# Learned estimates of DFT results (not simulated directly)

With ML-r2SCAN, with HSE06's ε∞, we obtain for orthorhombic ZrSc<sub>3</sub>Ti<sub>4</sub>CuO<sub>15</sub> [Cmcm] a static dielectric constant of 21.6.
With ML-r2SCAN+U, we obtain for monoclinic BaAlWO<sub>5</sub> [C2/c] an electron effective mass of 2.36 m_e.
Calculations on tetragonal CuBSe<sub>2</sub>(110) with a cubic SiC<sub>2</sub>N<sub>4</sub>(100) overlayer with ML-r2SCAN+rVV10 (remark: this method failed a lab check) yield a work of separation of 0.77 J/m².
Calculations on amorphous Al2Ti2O7 on monolayer MoTe2 with ML-r2SCAN with hybrid band edges (remark: a learned potential made the glass; this method failed a lab check) yield an electron barrier of 0.39 eV.
With ML-r2SCAN, we obtain for a monoclinic Tl<sub>3</sub>Cu<sub>3</sub>Si<sub>2</sub>Se<sub>8</sub>(100) slab [C2] an ionization potential of 4.76 eV.
With ML-r2SCAN, we obtain for V2Pd3Ni [Pmm2] a bulk modulus of 185 GPa.
With ML-r2SCAN with HSE06 band edges, we obtain for Cs on Zn's site in CaZnSi2O6 [C2/c] (remark: further charges may be stable) a transition level above valence band (0/-1) of 1.92 eV.
Calculations on the (10-10) surface of trigonal Eu<sub>2</sub>O<sub>2</sub>(CN<sub>2</sub>) [P-3m1] (from the bulk band edges) with ML-r2SCAN yield an ionization potential of 4.83 eV.